However they are worded, all statements below give machine-learned estimates of the named method's results, not calculations or measurements. Some random noise has been added.

The surrogate r2SCAN+rVV10 prediction for the interfacial work of separation (both surfaces relaxed, impurity retained by the one that binds it more strongly) of Pt(111) bonded to RuO2(110) (rutile structure) with 7.7 F atoms per square nanometre in between (remark: this method has passed no lab check, and failed one on pairs that react) is 1.2 J/m2.
Entry for the Cr3Si (A15)/Si(110) interface with interstitial Hf (remark: an idealized interface): surrogate r2SCAN dopant segregation energy (positive if the dopant prefers the semiconductor interior to every interface site) = -2.83 eV.
With the surrogate HSE06 functional, the pair binding energy (neutral charge states, negative if unbound) for the first-neighbour pair formed by substitutional Bi on the Si site and In on the Si sublattice in Si (Fd-3m) works out to 1.3 eV.
The surrogate HSE06 pair binding energy (neutral charge states, negative if unbound) for the Mn-on-Al substitution immediately neighbouring one B atom in an interstitial position in α-Al2O3 is 4.1 eV.
Estimated dopant segregation energy (best interface site relative to the semiconductor interior, negative if the interface is preferred) for an extra F atom between lattice sites at the junction of YZn3 (relaxed from COD 2106397) and Si(110) (remark: an idealized interface) (surrogate r2SCAN): -2.2 eV.
Surrogate HSE06 | Ge at a site normally held by Mo with an added Li atom on top of the layer as its nearest neighbour in monolayer MoSe2 | binding energy (neutral pair relative to its separate neutral parts, positive if bound) | about 2.1 eV
If you need the segregation energy per atom (most stable interface position minus a position inside the semiconductor) for the Al_Si substitutional defect at the interface that SiGe(001) forms with C49-TiSi2 (remark: an idealized interface), surrogate r2SCAN gives -0.8 eV.
The table lists the surrogate HSE06 neutral-pair binding energy (positive when the pair is more stable than its separate neutral parts) for the nearest-neighbour configuration of Mo on the In sublattice and the O vacancy in In2O3 (Ia-3) as -0.89 eV.
Method: surrogate HSE06; property: defect-defect binding energy; structure: the nearest-neighbour pair of the H interstitial and the Sr_Si substitutional defect in SiGe, ordered as zinc blende (the real alloy is random) (remark: all defects neutral); value: 2.14 eV.
The value we adopt for the surrogate HSE06 binding energy of the added interstitial of an interstitial Ag atom trapped by the P2V complex in Ge (Fd-3m) (remark: all defects neutral) is 4.01 eV.
The entry for the Ag(001)/rutile-type IrO2(100) stack with Cl at a dose of 1.2e15 cm^-2 between the layers (remark: this method has passed no lab check, and failed one on pairs that react) records the surrogate r2SCAN+rVV10 work of separation (relaxed separated slabs minus the joined interface, per unit area, with the impurity on its preferred side) as 1.9 J/m².
Based on surrogate HSE06, the pair dissociation energy (energy needed to split the neutral pair into isolated neutral defects) for a vacancy left by a missing O atom paired with one Pt atom in place of a host Hf atom at nearest-neighbour distance in HfZrO4 (Pc) is estimated at 4.30 eV.
The surrogate r2SCAN prediction for the relaxed separation energy per unit area of Bi(0001) in contact with MnP-type PtSi(111) across an interface containing 3/4 ML of S (remark: not checked against measurements) is about 0.3 J/m².
